Surrogate-model predictions

{"formula": "monoclinic HfO2", "sg": "P21/c", "case": "N on O's site next to interstitial N", "xc": "ML-HSE06", "binding energy E_b ((N_O-N_i)[2+] formed from N_O[0] + N_i[2+], positive means attraction) [eV]": 2.49}
{"formula": "SiC", "sg": "F-43m, cubic", "case": "vacancy-assisted diffusion of substitutional indium on silicon sites, 3C, q=-1", "xc": "surrogate HSE06", "migration barrier [eV]": 5.25}
{"formula": "α-GaN", "case": "zinc–hafnium complex (ZnGa–HfGa)", "xc": "ML-estimated HSE06", "binding energy E_b (Fermi energy at the conduction band edge, positive means attraction) [eV]": 0.57}